At the ML-HSE06 + SOC level, Si0.125Ge0.875/Si0.78125Ge0.21875 on GaAs(001) (remark: this method failed a lab check) shows an electron barrier from the first layer into the second of -0.57 eV. At the ML-r²SCAN level, Ge and Ba on each other's sites in BaAc9Ge2Se8 in P4/nmm (charge: 0) shows an energy to exchange two nearby atoms of 5.35 eV. At the ML-r2SCAN+U level, Fr2NiGaO6 in P1 shows an energy of formation of -1.22 eV per atom. At the ML-DD-RSH-CAM level, Cr$_\text{Si}$ in BeSiAs$_{2}$ in I-42d, No. 122 (remark: further charges may be stable) shows a transition level above valence band (+1/0) of 0.01 eV. According to ML-r2SCAN+U, Pb3O2I2 in Pnma (remark: without LO-TO splitting) has a top optical phonon of 498 cm⁻¹. At the ML-r2SCAN+rVV10 level, Li$_{2}$Be$_{3}$Al$_{2}$Te$_{2}$Se$_{5}$ in P-3m1, No. 164 shows a bulk modulus of 39.8 GPa. At the ML-DD-RSH-CAM with spin-orbit coupling level, Ba$_{2}$CuTeS$_{5}$ in Cmc2$_{1}$, No. 36 shows an estimated band gap of 0.73 eV. According to an ML model of the study of adsorption in HSE06 (starting from r2SCAN+rVV10's structures), the (10-1) facet of SrBa$_{3}$O$_{4}$ in C2, No. 5 has an adsorption energy of CO by HSE06 of -0.74 eV.